Task: estimate the ML-DFT (r2SCAN) result for B₄CrMg (Immm, #71).
Answer: B/G 1.047